Estimates for ideal, clean interfaces

ML-r2SCAN+rVV10 predicts that trigonal ZrSe2 (0001) deposited on cubic ScPdSb (100) has an ideal work of separation (W_sep) of 0.85 J/m^2. ML-r2SCAN+rVV10 predicts that P42/mnm SnO2(100) on R-3 Y6WO12(01-12) has an ideal work of separation (W_sep) of 1.34 J/m^2. ML-r2SCAN+rVV10 gives Cmcm Zr3AlN(021) on Fm-3m ZrO2(110) (remark: this method failed a lab check: work of separation) an ideal work of separation (W_sep) of 2.73 J/m^2. ML-r2SCAN+rVV10 gives cubic NdPt2 (100) deposited on cubic Mo3Si (100) an ideal work of separation (W_sep) of 3.77 J/m^2. ML-r2SCAN+rVV10 gives hexagonal Tm (10-11) deposited on hexagonal YCu5 (10-10) an ideal work of separation (W_sep) of 2.98 J/m^2. ML-r2SCAN+rVV10 gives P4/mbm Hf3Ge2(100) on Pm-3m TmIn3(100) an ideal work of separation (W_sep) of 2.54 J/m^2. ML-r2SCAN+rVV10 predicts that tetragonal Fe2B (101) deposited on trigonal SrZn2As2 (10-11) (remark: this method failed a lab check: work of separation) has an ideal work of separation (W_sep) of 1.6 J/m^2. ML-r2SCAN+rVV10 predicts that hexagonal Ti2AlN (0001) deposited on W (110) (Pm-3n) has an ideal work of separation (W_sep) of 5.31 J/m^2. ML-r2SCAN+rVV10 predicts that orthorhombic V6Si5 (010) deposited on orthorhombic Co2Si (001) has an ideal work of separation (W_sep) of 4.83 J/m^2. ML-r2SCAN+rVV10 predicts that rhombohedral Ti5Al2C3 (0001) deposited on hexagonal Hf5Ge3 (0001) has an ideal work of separation (W_sep) of 3.88 J/m^2. ML-r2SCAN+rVV10 predicts that tetragonal MnPd (001) deposited on cubic LaH2 (111) has an ideal work of separation (W_sep) of 2.16 J/m^2. ML-r2SCAN+rVV10 gives Au(001) on Al-ended LiAlO2(101) (γ-LiAlO2 structure) (remark: this method failed a lab check: a work of adhesion's change between two substrates) a separation work of 0.94 J/m^2.